Estimates, from a fitted model

# ML-estimated indentation hardness [GPa]; ML-estimated Debye θ [kelvins]; ML-estimated mean atomic volume [Å³]
Tl3AsTe3, 0.58, 98, 32.5
niobium gallium boride (Nb3GaB) (#63), 13, 450, 14.94
Yb-Co compound Yb7Co16, 3.4, 250, 15.05
copper iron fluoride (Cu0.4Fe0.6F2), 3.4, 370, 12.31
RbGdC2O6, 3.4, 340, 13.80
Hf-V-Zr compound HfVZr, 3.2, 190, 20.0
Ga-Mn-Ni-Pd compound GaMnNiPd, 2.7, 270, 13.60
tantalum vanadium carbide (Ta0.93V0.07C), 31, 600, 10.94
Ce-Eu-Pd compound Ce0.38Eu0.62Pd3, 2.9, 240, 17.59
NaAs(HO2)2 (#122), 1.5, 340, 11.75
YAl4Fe (Pbam), 6.4, 500, 16.88